Estimated by a model fitted to DFT

surrogate HSE06 gives substitutional S on the C sublattice next to substitutional Sn on the C sublattice in beta-SiC a pair binding energy (S_C(+2) + Sn_C(0) → S_C–Sn_C(+2)) of -0.12 eV. estimated HSE06 predicts that Mo on Hf's site next to interstitial H in monoclinic HfO2 [P21/c] (remark: shallow levels aren't counted) has a +2/+1 charge-state transition energy above the VBM of 2.99 eV.